Calculated results with some random noise added

- 4H-SiC (P63mc), single O interstitial directly beside a single C atom replacing Si: approximate HSE06 (remark: C_Si–O_i(+3) can rearrange into a lower defect; the host may rearrange around C_Si–O_i(+3); C_Si–O_i can rearrange into a lower defect) binding energy (positive if they attract) (C_Si(0) + O_i(+1) + 2 h⁺ → C_Si–O_i(+3)) 2.08 eV
- HfZrO4 (Pc), 1NN complex of an empty Hf lattice site with a vacant O site, an ordered alloy: approximate HSE06 (remark: the host may rearrange around v_Hf–v_O(+1); the host may rearrange around v_Hf(-1); v_Hf can rearrange into a lower defect) binding energy (positive if they attract) (v_Hf(-1) + v_O(+2) → v_Hf–v_O(+1)) 1.85 eV
- alpha-quartz SiO2 (P3221), C on O's site next to N on O's site: approximate HSE06 binding energy (positive if they attract) (between neutral defects) 2.56 eV
- hexagonal La2O3, complex of an empty La lattice site and a single N atom replacing O at nearest-neighbour separation: approximate HSE06 (remark: the host may rearrange around N_O–v_La(0)) transition level above valence band (0/-3) 2.43 eV
- zinc-blende ZnSe, Cl on Se's site next to a vacancy of Zn: approximate HSE06 binding energy of the neutral pair 3.32 eV
- wurtzite ZnO, nearest-neighbor pair of a V_Zn vacancy and Li on the Zn site: approximate HSE06 ε(-2/-3) measured down from the conduction band edge 0.37 eV
- diamond cubic Si (Fd-3m), extra, interstitial Li atom beside Sn on the Si site: approximate HSE06 binding energy (positive if they attract) (Fermi level at the conduction band's bottom) -0.03 eV
- bulk 2H-MoS2, N on the S site beside Cl substituting for S: approximate HSE06 Fermi-level-dependent binding energy at the valence band's top 0.43 eV